## AlN(10-10) covered by NbRh
ML-r2SCAN meta-GGA results
interface energy: 2.04 J/m²

## melt-quenched amorphous Si–Mg–Y–Al–O–N (15.4 at.% Si, 12.6 at.% Mg, 7.7 at.% Y, 4.9 at.% Al, 54.1 at.% O and 5.4 at.% N)
ML-r2SCAN+rVV10 results
remark: a learned potential made the glass
Young's modulus: 112 GPa

## ScRuGe (201) surface in P4/nbm
ML-r2SCAN meta-GGA results
surface energy: 1.68 J/m2

## SrNb2O4 in Pbcm, N replacing O, in the growth that favours it most
ML-r2SCAN with HSE06 band edges results
remark: further charges may be stable
formation energy with Fermi level in mid gap: 0.15 eV